YSc3Te3Se2S (space group #146) by ML-r2SCAN+D4 => volume 27 Å³/atom
AgCd2AlS4 (space group #121) by ML-r2SCANh => volume 23 Å³/atom